tetragonal Ca₂AgZn₄B₃ (space group P-4m2), neutral Ca monovacancy (V_Ca), in the calcium-rich limit
functional: ML-r2SCAN
formation energy: 3.12 eV

monoclinic Li₂BeSiS₄ (space group Pc), neutral S monovacancy (V_S), in the sulfur-rich limit
functional: ML-r2SCAN
formation energy: 3.44 eV

eta-Ti₄Ni₂O, neutral O monovacancy (V_O), in the oxygen-rich limit
functional: ML-r2SCAN
formation energy: 6.34 eV

La2SiTe (space group R-3m), neutral Te vacancy, Te-rich
functional: ML-r²SCAN+rVV10
formation energy: 4.15 eV

tetragonal CdIn₂Se₄ (space group I-4), neutral Se monovacancy (V_Se), in the selenium-rich limit
functional: ML-r²SCAN+rVV10
formation energy: 2.31 eV

tetragonal Mg₃₀CdZnO₃₂ (space group P4/mmm), neutral O monovacancy (V_O), in the oxygen-rich limit
functional: ML-r2SCAN
formation energy: 5.61 eV

rhombohedral Co₃ScSnS₂ (space group R-3m), neutral S monovacancy (V_S), in the sulfur-rich limit
functional: ML-r2SCAN
formation energy: 3.54 eV

monoclinic Sr₂CoMnO₆ (space group P2₁/c), neutral Sr monovacancy (V_Sr), in the strontium-rich limit
functional: ML-r²SCAN+U
formation energy: 9.85 eV